Neural-network predictions (not calculations):

compound	symmetry	theory	B/G ratio
Ag2MoSe4	I-42m	ML-r2SCAN+rVV10	2.00